Neural-network predictions for real and hypothetical materials

amorphous SiO2/HfO2 with an oxide layer of 75% Se and 25% Tc was studied in ML-r2SCAN (remark: a learned potential made the glass; this method failed a lab check; the HfO2 is largely crystalline), where its Vth change equals -0.602 V.
amorphous SiO2/HfO2 with an oxide layer of 75% La and 25% Ca was studied in ML-r2SCAN (remark: a learned potential made the glass; this method failed a lab check; the HfO2 is largely crystalline), where its Vth change equals -0.736 V.
amorphous SiO2/HfO2 with an oxide layer of 50% Al and 50% Ta was studied in ML-r2SCAN (remark: a learned potential made the glass; this method failed a lab check; the HfO2 is largely crystalline), where its Vth change equals 0.065 V.
the a-SiO$_{2}$/a-HfO$_{2}$ interface with Y–Th oxide interlayer (cation ratio 75:25) was studied in ML-r2SCAN (remark: a learned potential made the glass; this method failed a lab check; the HfO2 is largely crystalline), where its Vth change equals -0.380 V.
Within ML-r2SCAN, the a-SiO$_{2}$/a-HfO$_{2}$ interface with P–Zr oxide interlayer (cation ratio 50:50) (remark: a learned potential made the glass; this method failed a lab check; the HfO2 is largely crystalline) is found to have a Vth change of -0.293 V.
Within ML-r2SCAN, the a-SiO$_{2}$/a-HfO$_{2}$ interface with Ac–P oxide interlayer (cation ratio 50:50) (remark: a learned potential made the glass; this method failed a lab check; the HfO2 is largely crystalline) is found to have a Vth change of -0.501 V.
Within ML-r2SCAN, the a-SiO$_{2}$/a-HfO$_{2}$ interface with B–Ge oxide interlayer (cation ratio 75:25) (remark: a learned potential made the glass; this method failed a lab check; the HfO2 is largely crystalline) is found to have a Vth change of -0.151 V.
Within ML-r2SCAN, the a-SiO$_{2}$/a-HfO$_{2}$ interface with Lu–Y oxide interlayer (cation ratio 75:25) (remark: a learned potential made the glass; this method failed a lab check; the HfO2 is largely crystalline) is found to have a Vth change of -0.270 V.
Within ML-r2SCAN, the a-SiO$_{2}$/a-HfO$_{2}$ interface with W–Ca oxide interlayer (cation ratio 75:25) (remark: a learned potential made the glass; this method failed a lab check; the HfO2 is largely crystalline) is found to have a Vth change of -0.373 V.
the a-SiO$_{2}$/a-HfO$_{2}$ interface with Eu–Tc oxide interlayer (cation ratio 50:50) was studied in ML-r2SCAN (remark: a learned potential made the glass; this method failed a lab check; the HfO2 is largely crystalline), where its Vth change equals -0.349 V.
Within ML-r2SCAN, the a-SiO$_{2}$/a-HfO$_{2}$ interface with Li–Ti oxide interlayer (cation ratio 50:50) (remark: a learned potential made the glass; this method failed a lab check; the HfO2 is largely crystalline) is found to have a Vth change of -0.628 V.
Within ML-r2SCAN, the a-SiO$_{2}$/a-HfO$_{2}$ interface with Tb–Ta oxide interlayer (cation ratio 75:25) (remark: a learned potential made the glass; this method failed a lab check; the HfO2 is largely crystalline) is found to have a Vth change of -0.288 V.
the a-SiO$_{2}$/a-HfO$_{2}$ interface with Eu–Pa oxide interlayer (cation ratio 75:25) was studied in ML-r2SCAN (remark: a learned potential made the glass; this method failed a lab check; the HfO2 is largely crystalline), where its Vth change equals -0.311 V.
amorphous SiO2/HfO2 with an oxide layer of 50% Lu and 50% Sr was studied in ML-r2SCAN (remark: a learned potential made the glass; this method failed a lab check; the HfO2 is largely crystalline), where its Vth change equals -0.751 V.
Within ML-r2SCAN, the a-SiO$_{2}$/a-HfO$_{2}$ interface with Rb–Y oxide interlayer (cation ratio 75:25) (remark: a learned potential made the glass; this method failed a lab check; the HfO2 is largely crystalline) is found to have a Vth change of -1.736 V.
the a-SiO$_{2}$/a-HfO$_{2}$ interface with Ti–Sm oxide interlayer (cation ratio 75:25) was studied in ML-r2SCAN (remark: a learned potential made the glass; this method failed a lab check; the HfO2 is largely crystalline), where its Vth change equals -0.159 V.
Within ML-r2SCAN, the a-SiO$_{2}$/a-HfO$_{2}$ interface with La–Ga oxide interlayer (cation ratio 50:50) (remark: a learned potential made the glass; this method failed a lab check; the HfO2 is largely crystalline) is found to have a Vth change of -0.363 V.
the a-SiO$_{2}$/a-HfO$_{2}$ interface with Ga–Nb oxide interlayer (cation ratio 75:25) was studied in ML-r2SCAN (remark: a learned potential made the glass; this method failed a lab check; the HfO2 is largely crystalline), where its Vth change equals 0.091 V.
the a-SiO$_{2}$/a-HfO$_{2}$ interface with Sr–In oxide interlayer (cation ratio 75:25) was studied in ML-r2SCAN (remark: a learned potential made the glass; this method failed a lab check; the HfO2 is largely crystalline), where its Vth change equals -0.985 V.
Within ML-r2SCAN, the a-SiO$_{2}$/a-HfO$_{2}$ interface with La–Pm oxide interlayer (cation ratio 50:50) (remark: a learned potential made the glass; this method failed a lab check; the HfO2 is largely crystalline) is found to have a Vth change of -0.608 V.
amorphous SiO2/HfO2 with an oxide layer of Ga was studied in ML-r2SCAN (remark: a learned potential made the glass; this method failed a lab check; the HfO2 is largely crystalline), where its Vth change equals 0.134 V.
Within ML-r2SCAN, the a-SiO$_{2}$/a-HfO$_{2}$ interface with Cs–Sr oxide interlayer (cation ratio 75:25) (remark: a learned potential made the glass; this method failed a lab check; the HfO2 is largely crystalline) is found to have a Vth change of -2.056 V.
Within ML-r2SCAN, the a-SiO$_{2}$/a-HfO$_{2}$ interface with In–Y oxide interlayer (cation ratio 50:50) (remark: a learned potential made the glass; this method failed a lab check; the HfO2 is largely crystalline) is found to have a Vth change of -0.263 V.
Within ML-r2SCAN, the a-SiO$_{2}$/a-HfO$_{2}$ interface with Dy–In oxide interlayer (cation ratio 50:50) (remark: a learned potential made the glass; this method failed a lab check; the HfO2 is largely crystalline) is found to have a Vth change of -0.249 V.
the a-SiO$_{2}$/a-HfO$_{2}$ interface with Dy–Ac oxide interlayer (cation ratio 75:25) was studied in ML-r2SCAN (remark: a learned potential made the glass; this method failed a lab check; the HfO2 is largely crystalline), where its Vth change equals -0.445 V.
SnO_x-inserted amorphous SiO$_{2}$/HfO$_{2}$ at a cation dose of 10.9×10¹⁴ cm⁻² was studied in ML-r2SCAN (remark: a learned potential made the glass; this method failed a lab check; the HfO2 is largely crystalline), where its Vth change equals -0.016 V.
amorphous SiO2/HfO2 with an oxide layer of 50% Al and 50% Tl, at 3.6×10¹⁴ cations/cm² was studied in ML-r2SCAN (remark: a learned potential made the glass; this method failed a lab check; the HfO2 is largely crystalline), where its Vth change equals -0.729 V.
the a-SiO$_{2}$/a-HfO$_{2}$ interface with Lu–Mg oxide interlayer (cation ratio 75:25) was studied in ML-r2SCAN (remark: a learned potential made the glass; this method failed a lab check; the HfO2 is largely crystalline), where its Vth change equals -0.264 V.
Within ML-r2SCAN, the a-SiO$_{2}$/a-HfO$_{2}$ interface with Al–B oxide interlayer (cation ratio 75:25) (remark: a learned potential made the glass; this method failed a lab check; the HfO2 is largely crystalline) is found to have a Vth change of 0.136 V.
Within ML-r2SCAN, amorphous SiO2/HfO2 with an oxide layer of 75% Sc and 25% Hg (remark: a learned potential made the glass; this method failed a lab check; the HfO2 is largely crystalline) is found to have a Vth change of -0.488 V.
the a-SiO$_{2}$/a-HfO$_{2}$ interface with Na–Ta oxide interlayer (cation ratio 75:25) was studied in ML-r2SCAN (remark: a learned potential made the glass; this method failed a lab check; the HfO2 is largely crystalline), where its Vth change equals -1.332 V.
the a-SiO$_{2}$/a-HfO$_{2}$ interface with Sn–Sr oxide interlayer (cation ratio 75:25) was studied in ML-r2SCAN (remark: a learned potential made the glass; this method failed a lab check; the HfO2 is largely crystalline), where its Vth change equals -0.348 V.